These calculated values have been blurred a little, so none is exact.

The table lists the approximate DFT-HSE06 binding energy of the complex (energy released on pairing) for Ge_{La}¹⁻ + Si_{La}¹⁺ -> (Ge_{La}–Si_{La})⁰ for the complex formed by silicon replacing lanthanum and germanium replacing lanthanum (SiLa–GeLa) in A-type La2O3 as 0.72 eV.
What does approximate DFT-HSE06 give for the binding energy of the complex (energy released on pairing) for Fermi energy at the valence band edge of the complex formed by an interstitial iron atom and a substitutional carbon dopant (Fe_{i}–C_{Si}) in diamond cubic Si (Fd-3m, No. 227)? -0.4 eV.
The binding energy of the complex (energy released on pairing) for C_{Ga}¹⁺ + C_{Ga}¹⁺ + 4 e⁻ -> (C_{Ga}–C_{Ga})²⁻ for the complex formed by carbon replacing gallium and carbon replacing gallium (CGa–CGa) in wurtzite GaN, according to approximate DFT-HSE06, is about 2.73 eV.
Checked the approximate DFT-HSE06 binding energy of the complex (energy released on pairing) for Al_{Ga}⁰ + Si_{Ga}¹⁺ -> (Al_{Ga}–Si_{Ga})¹⁺ for the complex formed by silicon replacing gallium and aluminum replacing gallium (SiGa–AlGa) in monoclinic GaInO4Zn (P2/m, No. 10, compositionally ordered alloy) and got 0.11 eV.
The approximate DFT-r2SCAN data give the binding energy of the complex (energy released on pairing) for C_{O}¹⁺ + Mg_{Hf}²⁻ -> (C_{O}–Mg_{Hf})¹⁻ for the complex formed by magnesium replacing hafnium and carbon replacing oxygen (MgHf–CO) in ferroelectric orthorhombic HfO2 as 1.07 eV.
For La on Zr's site next to La on Zr's site in monoclinic ZrO2 (P21/c), we find the approximate DFT-r2SCAN binding energy of the complex (energy released on pairing) for La_{Zr}¹⁻ + La_{Zr}¹⁻ -> (La_{Zr}–La_{Zr})²⁻ to be -0.14 eV.
System: F on O's site next to a vacancy of O in ZrSiO4 (I41/amd) (remark: the host may rearrange around F_O(-1)); functional: approximate DFT-HSE06; binding energy of the complex (energy released on pairing) for Fermi level at the host's own trapped electron's level: about 0.1 eV.
The predicted binding energy of the complex (energy released on pairing) for Hf_{Al}⁰ + Y_{Al}⁰ -> (Hf_{Al}–Y_{Al})⁰ for Hf on Al's site next to Y on Al's site in wurtzite AlN (P63mc), using approximate DFT-r2SCAN, is about 0.77 eV.
We consider the complex formed by tin replacing zinc and gallium replacing zinc (SnZn–GaZn) in wurtzite OZn (P63mc, No. 186), for which the approximate PBE0 binding energy of the complex (energy released on pairing) for Ga_{Zn}¹⁺ + Sn_{Zn}²⁺ -> (Ga_{Zn}–Sn_{Zn})³⁺ is -0.68 eV.
The binding energy of the complex (energy released on pairing) for Fermi level at the host's own trapped hole's level that approximate DFT-HSE06 assigns to the complex formed by an oxygen monovacancy and scandium replacing hafnium (VO–ScHf) in monoclinic ordered Hf0.5Zr0.5O2 (Pc, No. 7, compositionally ordered alloy) (remark: the host may rearrange around Sc_Hf(+1)) is 0.27 eV.
According to approximate DFT-HSE06, the binding energy of the complex (energy released on pairing) for As_{Si}¹⁺ + V_{Si}⁰ -> (As_{Si}–V_{Si})¹⁺ for As on Si's site next to a vacancy of Si in diamond cubic Si (Fd-3m) equals 0.92 eV.
For the complex formed by magnesium replacing silicon and gallium replacing silicon (MgSi–GaSi) in quartz (O2Si) (P3221, No. 154) (remark: the host may rearrange around Mg_Si(0)), the binding energy of the complex (energy released on pairing) for Ga_{Si}¹⁻ + Mg_{Si}⁰ -> (Ga_{Si}–Mg_{Si})¹⁻ expected from approximate DFT-HSE06 is 1.06 eV.
Method: approximate DFT-HSE06; property: binding energy of the complex (energy released on pairing) for Fermi energy at the conduction band edge; structure: the complex formed by a germanium monovacancy and antimony replacing germanium (VGe–SbGe) in tetragonal GeO2 (remark: v_Ge(-4) may not be converged; v_Ge can rearrange into a lower defect); value: about 1.83 eV.
In the approximate DFT-r2SCAN description of the complex formed by an interstitial hydrogen atom and a silicon monovacancy (H_{i}–V_{Si}) in sinoite (N2OSi2) (remark: the host may rearrange around v_Si–H_i(-1); the host may rearrange around v_Si(-2); v_Si can rearrange into a lower defect), the binding energy of the complex (energy released on pairing) for V_{Si}²⁻ + H_{i}¹⁺ -> (V_{Si}–H_{i})¹⁻ is about 3.65 eV.
Note that the approximate DFT-HSE06 binding energy of the complex (energy released on pairing) for Ag_{Zn}¹⁻ + H_{i}¹⁺ -> (Ag_{Zn}–H_{i})⁰ for the complex formed by an interstitial hydrogen atom and silver replacing zinc (H_{i}–Ag_{Zn}) in wurtzite OZn (P63mc, No. 186) is about 1.22 eV.
As for the complex formed by strontium replacing zirconium and lanthanum replacing zirconium (SrZr–LaZr) in monoclinic O2Zr (P21/c, No. 14) (remark: the host may rearrange around La_Zr–Sr_Zr(-1); the host may rearrange around Sr_Zr(0)), the binding energy of the complex (energy released on pairing) for La_{Zr}¹⁻ + Sr_{Zr}⁰ -> (La_{Zr}–Sr_{Zr})¹⁻ with approximate DFT-HSE06 comes out at 0.5 eV.
